Estimates, from a fitted model

Columns: ML-estimated band gap [electron-volts]; ML-estimated volume per atom [Å³]; ML-estimated Debye temperature [K]; ML-estimated bulk modulus [GPa]; ML-estimated total thermal conductivity [W m⁻¹ K⁻¹]
SrV2H4O8: 3.03, 10.92, 391, 47.7, 1.69
Na6Y6Ta3FeO21: 2.90, 13.05, 447, 119, 2.10
Ag8SbIr3S10: 1.17, 19.57, 176, 61, 0.423
Ca2SmAlTe5: 1.46, 31.4, 197, 34.8, 0.77
LiB2C2N5: 5.23, 10.22, 555, 52, 9.3
CuAl0.9Ga0.1O2: 3.36, 10.30, 597, 190, 6.2
RhN2 (P21/c): 1.13, 8.94, 705, 307, 75
Gd2Y6AlCrO15: 4.15, 13.74, 488, 154, 2.63
YRhO3: 1.83, 11.33, 472, 195, 5.5
CuInS0.9Se1.1: 1.18, 22.8, 239, 61, 3.90
KGaS2: 3.65, 24.9, 249, 31.5, 2.77
Nd2HfZrO7: 4.70, 13.80, 473, 161, 1.66
Li0.5Sn0.5Ge0.5Pb1.75S4: 1.82, 24.2, 199, 34.3, 0.55
VNa3Te2Se2: 1.19, 28.8, 148, 18.6, 0.72
HfN0.94O0.06Cl0.7: 3.24, 16.41, 280, 80, 5.3
BaSc1.2Al0.8O4: 5.42, 13.75, 466, 121, 2.53
Fe0.1649Cd0.0051ZrSe2: 0.46, 23.9, 232, 48.8, 2.09
Ca2YbAgS4: 2.16, 22.3, 277, 65, 1.78
Cs2.7Rb0.3TbCl6: 6.49, 37.6, 147, 15.7, 0.60
Cd3BH3O6 (P63/m, hexagonal): 3.58, 10.64, 312, 73, 2.36
RbY2TaO6: 4.71, 14.63, 412, 122, 2.21
VBi(TeS4)2: 1.08, 24.4, 195, 25.2, 0.90
Tm4Ti(SeO)4: 0.27, 18.43, 270, 82, 1.68
P2Pb2O9: 3.19, 13.28, 325, 61, 4.64